Output of a DFT surrogate for real and hypothetical materials.

[ML-r2SCAN] RbNb2O4 (Amm2): daylight transmittance of a 10 nm film = 73.4 %
[ML-r2SCAN] Cr5Ir3 (I4/mcm): daylight transmittance of a 10 nm film = 12.0 %